Machine-learning estimates, not calculations

| Compound | Functional | Remark | Work of separation [J/m²] |
|---|---|---|---|
| hexagonal scandium diboride (0001) deposited on cubic cuprous oxide (111) | ML-estimated r2SCAN+rVV10 | this method failed a lab check: work of separation | 4.9 |
| cubic YbHg(110) deposited on titanium dioxide (112) [I41/amd] | ML-estimated r2SCAN+rVV10 | this method failed a lab check: work of separation | 1.64 |
| P6222 NbSi2(10-10) on P63/mmc Ta3AlC2(0001) | ML-estimated r2SCAN+rVV10 | - | 4.22 |
| hexagonal AuSn(10-11) deposited on cubic mercury polonide (100) | ML-estimated r2SCAN+rVV10 | - | 1.11 |